Machine-learning estimates, not calculations

1. o-HfO₂ (Pca2₁, orthorhombic), S_O–Fe_Hf complex: ML-predicted HSE06 (remark: shallow levels aren't counted) transition level above valence band (+3/+1) 1.71 eV
2. 4H-SiC, Nᵢ–As_C complex: estimated HSE06 binding energy (positive if they attract) (Fermi level at mid-gap) -0.1 eV
3. low quartz (SiO₂), Hᵢ–Li_Si complex: ML-HSE06 (remark: shallow levels aren't counted) transition level above valence band (-1/-2) 3.72 eV
4. ZnSe, Re–vacancy pair moving on the Zn sublattice, 1+ charge state: ML-HSE06 migration barrier 2.04 eV
5. wurtzite GaN (P63mc), Cd on Ga's site next to interstitial N: ML-predicted HSE06 (remark: shallow levels aren't counted) transition level above valence band (0/-1) 2.66 eV